Surrogate-model predictions

| formula | method | remark | ideal work of separation [J/m^2] |
|---|---|---|---|
| film of HfB2(10-11) on ThSe(100) | ML-predicted r2SCAN+rVV10 | - | 2.1 |
| Cmc21 Bi2GeO5(100) on F-43m BN(110) | ML-predicted r2SCAN+rVV10 | - | 1.81 |
| film of Ca4Bi2O(001) on trigonal Pr2O3(0001) | ML-predicted r2SCAN+rVV10 | - | 0.83 |
| film of Ca3SnO(110) on CsAu(110) | ML-predicted r2SCAN+rVV10 | - | 0.74 |
| P-3m1 HfS2(0001) on I4/mmm Ca4As2O(001) | ML-predicted r2SCAN+rVV10 | - | 0.57 |
| film of Al(100) on CuAl2(101) | ML-predicted r2SCAN+rVV10 | - | 2.03 |
| Ce(001) on top of wurtzite-type AlN(10−10) | ML-predicted r2SCAN+rVV10 | this method failed its lab check | 2.24 |
| I4/mmm Ba2PbO4(112) on Pmc21 ScAlN2(100) [wurtzite (11-20)] | ML-predicted r2SCAN+rVV10 | - | 2.02 |